Machine-learning estimates, not calculations

polar orthorhombic hafnia (Pca21), Y_{Hf}–O_{i} center | ML-predicted HSE06 (remark: shallow levels aren't counted) | ε(-3/-1) − E_v: 2.45 eV